Output of a DFT surrogate for possibly hypothetical materials:

| Formula | Method | Energy per unit interface area [J/m²] |
|---|---|---|
| ScPd/6H-SiC (0001) interface | ML-r2SCAN | 1.50 |
| Ti5Ge3/SiGe (110) interface | ML-r2SCAN | 0.80 |